Properties predicted by machine learning

## Rb$_{5}$TaP$_{2}$O$_{4}$F$_{8}$ (space group #111)
ML-r²SCAN+rVV10 results
valence-band hole effective mass: 7 m_e

## B$_{10}$H$_{10}$N$_{4}$ (space group #2)
ML-r²SCAN+rVV10 results
valence-band hole effective mass: 4 m_e

## SrAl$_{2}$S$_{4}$ (space group #66)
ML-r²SCAN+rVV10 results
valence-band hole effective mass: 1.2 m_e

## Rb$_{2}$SiH$_{6}$ (space group #225)
ML-r²SCAN results
valence-band hole effective mass: 1.5 m_e

## Ca$_{2}$Si$_{3}$Sn$_{5}$Ir$_{4}$O$_{25}$ (space group #1)
ML-r²SCAN+rVV10 results
valence-band hole effective mass: 6 m_e

## CsRbCeBr6 (space group P-31c)
ML-r²SCAN+rVV10 results
valence-band hole effective mass: 15 m_e

## Sr$_{2}$In$_{2}$O$_{5}$ (space group #12)
ML-r²SCAN results
valence-band hole effective mass: 1.8 m_e

## LiHCO2 (space group Pcca)
ML-r²SCAN results
valence-band hole effective mass: 5 m_e

## Li$_{3}$FeW$_{3}$Br$_{2}$Cl$_{19}$ (space group #5)
ML-r²SCAN+U+rVV10 results
valence-band hole effective mass: 8 m_e

## K$_{2}$MgS$_{2}$ (space group #72)
ML-r²SCAN+rVV10 results
valence-band hole effective mass: 2.6 m_e

## CoSO$_{4}$ (space group #82)
ML-r²SCAN+U results
valence-band hole effective mass: 10 m_e

## C$_{7}$H$_{11}$NOSe (space group #2)
ML-r²SCAN+rVV10 results
valence-band hole effective mass: 6 m_e

## InRuO$_{4}$ (space group #14)
ML-r²SCAN results
valence-band hole effective mass: 3.2 m_e

## KGd4SiTe8 (space group P21/c)
ML-r²SCAN results
valence-band hole effective mass: 2.1 m_e

## C$_{18}$H$_{12}$N$_{2}$In$_{2}$ (space group #61)
ML-r²SCAN+rVV10 results
valence-band hole effective mass: 4 m_e

## CsTbTe$_{2}$ (space group #166)
ML-r²SCAN+rVV10 results
valence-band hole effective mass: 0.5 m_e

## Ba$_{2}$CaCuMo$_{2}$F$_{14}$ (space group #15)
ML-r²SCAN+rVV10 results
valence-band hole effective mass: 28 m_e

## Ca$_{3}$(PO$_{4}$)$_{2}$ (space group #10)
ML-r²SCAN results
valence-band hole effective mass: 5 m_e

## LiSbTeO$_{6}$ (space group #163)
ML-r²SCAN results
valence-band hole effective mass: 5 m_e

## In$_{2}$SiF$_{6}$ (space group #121)
ML-r²SCAN results
valence-band hole effective mass: 2.2 m_e

## SrZnMnTe3 (space group Cmcm)
ML-r²SCAN+rVV10 results
valence-band hole effective mass: 0.7 m_e

## RbB5O6(OH)4·2H2O (space group Aea2)
ML-r²SCAN+rVV10 results
valence-band hole effective mass: 15 m_e

## CsPaPuO$_{6}$ (space group #74)
ML-r²SCAN results
valence-band hole effective mass: 8 m_e